Estimates, from a fitted model

# ML-estimated heat conductivity [W/(m K)]; ML-estimated volume per atom [Å³]; ML-estimated enthalpy of formation from the elements [eV/atom]; ML-estimated bulk modulus [GPa]; ML-estimated Debye temperature [K]
CuCo0.76Sn1.24S4 is 1.46 18.97 -0.54 75 305
rhombohedral SnCuS$_{2}$ [R3m] is 1.36 20.9 -0.45 53 250
yttrium dioxycarbonate is 3.32 12.08 -3.2 130 496
EuS$_{2}$H$_{2}$Cl is 2.07 17.98 -1.3 30 232
Hf$_{2}$Sm$_{2}$S$_{7}$ is 1.01 21.6 -2.1 90 287
Si$_{2}$In$_{6}$PtO$_{9}$ is 2.97 13.91 -2.0 140 368
Cd$_{0.88}$Be$_{0.12}$Te is 1.75 31.9 -0.49 44 166
cubic ordered Mg$_{2}$Si$_{0.25}$Sn$_{0.75}$ [Fm-3m] is 3.73 24.6 -0.26 45 385
Pb$_{0.88}$SSn$_{0.12}$ is 0.95 26.0 -0.50 49 201
Ca$_{3}$As$_{2}$Pb$_{3}$WO$_{14}$ is 0.96 15.05 -2.1 65 294
monoclinic GaCa$_{3}$P$_{3}$ [P2$_{1}$/c] is 2.44 23.2 -1.1 55 382
Zn$_{3}$Sb$_{0.4}$P$_{1.6}$ is 2.50 19.48 -0.30 69 299
Co$_{2}$Si$_{3}$Ag is 19.4 13.10 -0.27 160 466
Sc$_{2}$Mg$_{3}$Si$_{3}$O$_{12}$ is 5.1 10.36 -3.4 150 735
BaBi$_{2}$TeRu$_{2}$F$_{22}$ is 0.84 15.54 -2.3 24 197
CaZrGe2O7 [C2] is 3.52 13.12 -2.8 130 471